Machine-learning estimates, not calculations

With estimated r2SCAN+rVV10, we obtain for Fd-3m YRh2(100) on Fd-3m LaPt2(100) a work of separation of 4.33 J/m².

With estimated r2SCAN+rVV10, we obtain for F-43m NiMnSb(110) on F-43m BAs(110) (remark: this method failed a lab check: work of separation) a work of separation of 1.62 J/m².

With estimated r2SCAN+rVV10, we obtain for P4/nmm BaHCl(001) on Pnnm RuAs2(010) a work of separation of 0.34 J/m².

Calculations on Pm-3m NdHg(110) on P-3m1 Er2O2Se(0001) with estimated r2SCAN+rVV10 (remark: this method failed a lab check: work of separation) yield a work of separation of 1.6 J/m².

With estimated r2SCAN+rVV10, we obtain for P4/mmm CoPt(101) on P-421c Pd4Se(100) a work of separation of 3.17 J/m².

With estimated r2SCAN+rVV10, we obtain for Pm-3m CoGa(110) on Im-3m W(110) a work of separation of 4.67 J/m².

With estimated r2SCAN+rVV10, we obtain for Pm-3m NbO(100) on Cmcm Sr3Sn2O7(100) (remark: this method failed a lab check: work of separation) a work of separation of 2.28 J/m².

Calculations on Fm-3m Co(111) on P63/mmc NbSe2(0001) with estimated r2SCAN+rVV10 yield a work of separation of 1.73 J/m².

Calculations on Cmcm SrSn(111) on F-43m GaP(110) with estimated r2SCAN+rVV10 (remark: this method failed a lab check: work of separation) yield a work of separation of 1.08 J/m².

Calculations on Fm-3m Cu(110) on I4/mmm In(101) with estimated r2SCAN+rVV10 yield a work of separation of 2.24 J/m².

With estimated r2SCAN+rVV10, we obtain for Pm-3m NdCd(111) on R-3m Cs2O(0001) (remark: this method failed a lab check: work of separation) a work of separation of 0.63 J/m².

Calculations on Immm Ti3B4(001) on P63/mmc Hf(10-10) with estimated r2SCAN+rVV10 yield a work of separation of 3.58 J/m².

With estimated r2SCAN+rVV10, we obtain for P4/mmm MnGa(001) on P63/mmc Nb4AlC3(0001) a work of separation of 4.33 J/m².

Calculations on Fm-3m Cu(100) on Pm-3m Ni3Ge(111) with estimated r2SCAN+rVV10 yield a work of separation of 3.43 J/m².

Calculations on CuAu(101) on LiTaO3(11−20) with estimated r2SCAN+rVV10 (remark: this method failed a lab check: a work of adhesion's change between two substrates) yield a work of separation of 1.12 J/m².

Calculations on Na(110) on Zr-ended SrZrO3(010) with estimated r2SCAN+rVV10 (remark: this method failed a lab check: a work of adhesion's change between two substrates) yield a work of separation of 0.73 J/m².